At the ML-r²SCAN+rVV10 level, Ba4IrPt (C2/c, No. 15) shows an enthalpy of formation of -0.4 eV per atom.
At the ML-r²SCAN+rVV10 level, a film of β-W(111) on cubic InAs(110) (remark: this method failed a lab check) shows a work of separation (WoS) of 3.0 J/m^2.
At the ML-DFT (r2SCAN) level, the a-SiO2/a-HfO2 heterostructure with a ternary oxide interlayer of 75 cation% Ca and 25 cation% Lu (remark: a learned potential made the glass; this method failed a lab check; the HfO2 is largely crystalline) shows a threshold voltage shift of -0.74 V.
According to ML-HSE06+SOC, the junction between Ga0.8125Al0.1875P and AlP0.875As0.125, pseudomorphic on GaAs(001) (remark: this method failed a lab check) has a conduction band offset of the second layer with respect to the first layer of -0.3 eV.
At the ML-r²SCAN with HSE06 band edges level, Sc3Si5 on InGaP2(110) (remark: this method failed a lab check) shows an n-SBH of 0.7 eV.
At the ML-DFT (r2SCAN) level, Ca6Cd3GeTe9S2 (P-1) shows an estimated VBM–CBM gap of 0.8 eV.
According to ML-DFT (r2SCAN), amorphous Fe64Zr14B22 (remark: a learned potential made the glass) has a formation energy per atom (E_form) of 0.0 eV per atom.
According to ML-DFT (r2SCAN), Sn and W on each other's sites in W5Sn3 (I4/mcm, No. 140) (charge: 0) has an energy cost of swapping two nearby atoms of 1.4 eV.
At the ML-r²SCAN+rVV10 level, Cu(001) on Nb-ended Nb2AlC(0001) (211 MAX structure) (remark: this method failed a lab check) shows an interfacial cleavage energy of 4.3 J/m^2.
At the ML-r²SCAN with HSE06 band edges level, I_Te in Co2Ge3Te3 (R-3, No. 148) (remark: further charges may be stable) shows a (0/+) defect level above the top of the valence band of 1.0 eV.
According to ML-DFT (r2SCAN), Ba4CeTiO8 (Cmmm) has a high-frequency dielectric constant ε∞ (r2SCAN) of 4.4.
At the ML-HSE06+SOC level, the junction between GaSb and AlAs0.125P0.1875Sb0.6875, pseudomorphic on InAs(001) (remark: this method failed a lab check) shows a conduction band offset of the second layer with respect to the first layer of 0.1 eV.
At the ML-DFT (r2SCAN) level, the B impurity in Ru at T = 650 K shows a Gibbs free energy of grain boundary segregation of -1.6 eV.
At the ML-DFT (r2SCAN) level, RaSn(BO3)2 (R-3, No. 148) (at 300 K) shows a κL (isotopically pure) of 4 W/m-K.
At the ML-r²SCAN+rVV10 with HSE06 band edges level, monoclinic BiScO3(010)/tetragonal GeO2(110) shows a valence band offset of the film with respect to the substrate of 0.5 eV.
At the ML-hybrid DFT (HSE06) level, BaLa2SnO6 (R3, No. 146) shows an estimated VBM–CBM gap of 4.9 eV.
At the ML-r²SCAN with HSE06's shift level, melt-quenched amorphous 84La2O3·16Nb2O5 (remark: a learned potential made the glass; this method failed a lab check) shows an estimated optical gap E_opt from Tauc extrapolation of 4.6 eV.
According to ML-DFT (r2SCAN), a dilute Ru solute in iridium (Fm-3m, No. 225) has a heat of solution ΔH_sol from the pure element of -0.2 eV.
According to ML-DFT (r2SCAN), Ti3Cu4 on 6H-SiC(0001) has a specific interface energy γi of 1.1 J/m^2.
At the ML-RPBE level, a (100)-oriented surface of NiCu2 (P4/mmm, No. 123) shows a ΔE_H (RPBE) of -0.3 eV.
According to ML-HSE06+SOC, the junction between In0.4375Ga0.5625P0.1875Sb0.8125 and In0.5625Ga0.4375P0.5Sb0.5, pseudomorphic on InP(001) (remark: this method failed a lab check) has a valence band offset of the first layer with respect to the second layer of 0.4 eV.
At the ML-DFT (r2SCAN) level, V2CAs2 (R-3m, No. 166) shows a modulus of elasticity in shear of 28 GPa.
At the ML-DFT (r2SCAN) level, a (20-21)-oriented surface of La6GaSi2 (P-62m, No. 189) shows a vacuum work function of 2.8 eV.
At the ML-HSE06, on the structure from r²SCAN+U level, MnTiSiO5 (P-1, No. 2) shows an optical dielectric constant of 4.1.